Surrogate-model predictions for possibly hypothetical materials:

Ga9 Mg1 Zr2 [No. 64] by ML-r2SCAN meta-GGA -> predicted bandgap 0.0 eV
Al14 Cu1 Ni18 Zr6 [No. 200] by ML-r2SCAN meta-GGA -> predicted bandgap 0.0 eV